Surrogate-model predictions

At the ML-r2SCAN level, interstitial As (Asᵢ) diffusion in 3C-silicon carbide (+3 charge state) shows a migration barrier of 3.48 eV.